{"formula": "Cu₈Pt₁₂Ta₃Zn₆", "sg": "P3m1, No. 156", "xc": "ML-DFT (r2SCAN)", "bulk elastic modulus [GPa]": 204}
{"formula": "BaSr2MgSi2O8", "sg": "P-3m1", "case": "Ag on Sr's site", "xc": "ML-hybrid DFT (HSE06)", "remark": "further charges may be stable", "(0/−) level relative to the valence band maximum [eV]": 1.4}
{"formula": "R3̄m NaTmS₂(0001) on top of F4̄3m CdSe(100)", "xc": "ML-r²SCAN+rVV10 with HSE06 band edges", "remark": "4f levels left out", "valence band step from CdSe to NaTmS₂ [eV]": -0.5}
{"formula": "interface of In₀.₅₆₂₅Al₀.₄₃₇₅As₀.₉₃₇₅P₀.₀₆₂₅ with Hg₀.₁₂₅Zn₀.₈₇₅S₀.₃₇₅Te₀.₆₂₅, (110) orientation, at the in-plane lattice constant of InAs₀.₃₁₂₅P₀.₆₈₇₅", "xc": "ML-HSE06 with spin–orbit coupling", "remark": "this method failed a lab check", "valence band step from Hg₀.₁₂₅Zn₀.₈₇₅S₀.₃₇₅Te₀.₆₂₅ to In₀.₅₆₂₅Al₀.₄₃₇₅As₀.₉₃₇₅P₀.₀₆₂₅ [eV]": 0.0}
{"formula": "Au₃InZn₃", "sg": "P6₃/m, No. 176", "case": "(213̄0) slab", "xc": "ML-DFT (r2SCAN)", "ΔE_ads(HCOO) at the r²SCAN level [eV]": -1.6}
{"formula": "ILiO₄", "sg": "P1̄, No. 2", "xc": "ML-r²SCANh", "formation energy [eV atom⁻¹]": -0.7}
{"formula": "O₁₃Te₅Tm₂", "sg": "P1̄, No. 2", "case": "(110) slab, from the bulk band edges", "xc": "ML-DFT (r2SCAN)", "remark": "4f levels left out", "ionization potential [eV]": 6.1}
{"formula": "amorphous Ge21Sb42Se37", "xc": "ML-r²SCAN with HSE06's shift", "remark": "a learned potential made the glass; this method failed a lab check", "predicted Eg (Tauc) [eV]": 0.5}